Estimates, from a fitted model

Table. ML-estimated elastic stiffness c_44 [GPa].
CoPd2.25S0.75 | 54
Zr2Ga2O7 | 97
Hf0.06Zr0.94C0.94 | 162
Ba4Sr0.75Eu0.25F10 [I4/m] | 23.7
SiP3 | 36.3
TmMnGa | 59
CaTlF3 [Pm-3m] | 21.5
Si2Pd | 46.2
Cd2Ge | 26.4
Sb0.3As0.7 | 40.3
selenium hexafluoride (SeF6) [#229] | 2.11
LaIr | 31.9
Fe0.35Ni0.65 [Fm-3m] | 122
ZrCd3HgTe6 | 16.4
DyMn2B2C | 97
CdBAs2 | 31.5
GaPSe4 | 24.3
K0.9Cs0.1LiSO4 | 19.9
Zn2Cd | 27.7
HoAlFe2 [Fm-3m] | 66
Cr1.4P0.6O3 | 47.1
Ba3GaS0.16O3.84F | 44.5
Ru0.02Ir0.98 | 251
NaTe13 | 11.6